Task: estimate the ML-r²SCAN result for the dilute limit of Ba doping in ruthenium (P6_3/mmc).
Answer: ΔH_sol (elemental solute reference) 6.11 eV